A fitted model's guesses for real and hypothetical materials:

crystal & theory & remark & Young's modulus (Y) [GPa] \\
\hline
Al$_7$Co$_{87}$Ge$_6$ metallic glass & ML-DFT-r2SCAN & a learned potential made the glass; the modulus is about 15% above a fully relaxed glass's & 151 \\
a-C$_{66}$H$_5$N$_2$Ta$_{27}$ (density 2.111 g/cm³) & ML-r2SCAN+rVV10 & a learned potential made the glass & 190 \\
a-Ti$_{0.62}$Ge$_{0.38}$O$_2$ & ML-r2SCAN+rVV10 & a learned potential made the glass & 88 \\
a-In$_{0.64}$Mg$_{0.29}$Ta$_{0.07}$O$_{1.425}$ & ML-r2SCAN+rVV10 & a learned potential made the glass & 113 \\
a-Ni$_{33}$Ta$_{20}$Te$_{19}$Zr$_{28}$ & ML-DFT-r2SCAN & a learned potential made the glass; the modulus is about 15% above a fully relaxed glass's & 90 \\
amorphous Hf49P44Si7 oxide & ML-r2SCAN+rVV10 & a learned potential made the glass & 79 \\
a-Hf$_{0.56}$Zr$_{0.29}$Ti$_{0.15}$O$_2$ & ML-r2SCAN+rVV10 & a learned potential made the glass & 143 \\
amorphous Zr54Hf24Lu22 oxynitride with 21% N & ML-r2SCAN+rVV10 & a learned potential made the glass & 141 \\